Properties predicted by machine learning for real and hypothetical materials (not first-principles results):

* Cs₃SnPo₃ (C2/m, no. 12): ML-r2SCAN+rVV10 bulk modulus 13.0 GPa
* PdAu₆Zn₂ (C2/m, no. 12): ML-r2SCAN bulk modulus 147 GPa